Estimated by a model fitted to DFT

formula & method & remark & work of separation W$_{sep}$ [J/m^2] \\
\hline
rock salt-structured SrO(001) covered by CuAu(101) & ML-predicted r2SCAN+rVV10 & this method failed a lab check: a work of adhesion's change between two substrates & 0.9 \\
I4/mmm Ba4Sb2O(101) on P2/c InNbO4(010) & ML-predicted r2SCAN+rVV10 & - & 1.18 \\
Ta$_2$N(10$\bar{1}$0) [P$\bar{3}$1m]/Ti(10$\bar{1}$1) [P6$_3$/mmc] interface & ML-predicted r2SCAN+rVV10 & - & 4.9 \\
Mo$_3$Si(110) [Pm$\bar{3}$n]/Zr$_3$Te(110) [I$\bar{4}$] interface & ML-predicted r2SCAN+rVV10 & - & 4.63 \\
TiAl-terminated antiperovskite-structured Ti$_3$AlC(111) covered by Al(111) & ML-predicted r2SCAN+rVV10 & this method has passed no lab check, and failed one on pairs that react & 3.23 \\
NbP(001) [I4$_1$md]/Cu$_3$PSe$_4$(110) [Pmn2$_1$] interface & ML-predicted r2SCAN+rVV10 & this method failed a lab check: work of separation & 2.72 \\
I4/mcm Pt3Ge(101) on Im-3m Cr(100) & ML-predicted r2SCAN+rVV10 & - & 3.91 \\
Ir(111) on TiSi-ended Ti5Si3(10−11) (Mn5Si3 structure) & ML-predicted r2SCAN+rVV10 & this method has passed no lab check, and failed one on pairs that react & 5.17 \\
MgB-terminated aluminium diboride-structured MgB$_2$(10$\bar{1}$4) covered by Rh(001) & ML-predicted r2SCAN+rVV10 & this method has passed no lab check, and failed one on pairs that react & 4.09 \\
I4/mcm TiSb2(110) on Fm-3m Co2MnGa(110) & ML-predicted r2SCAN+rVV10 & - & 2.62 \\
P6/mmm LaGa2(10-12) on P4/mmm TaRu(101) & ML-predicted r2SCAN+rVV10 & - & 2.87 \\
V$_8$N(100) [P4$_2$/mnm]/Ni$_3$P(100) [I$\bar{4}$] interface & ML-predicted r2SCAN+rVV10 & - & 5.21 \\
Pnma NiSi(011) on I41/a ZrGeO4(112) & ML-predicted r2SCAN+rVV10 & this method failed a lab check: work of separation & 1.9 \\
Fm-3m ZrN(100) on I4/mmm NbGa3(101) & ML-predicted r2SCAN+rVV10 & - & 2.04 \\
NaYS$_2$(0001) [R$\bar{3}$m]/LaBr$_3$(10$\bar{1}$0) [P6$_3$/m] interface & ML-predicted r2SCAN+rVV10 & - & 0.29 \\
P-6m2 WC(10-10) on Fm-3m LaMg3(100) & ML-predicted r2SCAN+rVV10 & - & 3.16 \\